Estimated by a model fitted to DFT

We ran ML-estimated r2SCAN+rVV10 on cubic Laves phase PrMg2(100) on top of body-centered cubic W(100) and found that its work of separation is 3.53 J/m².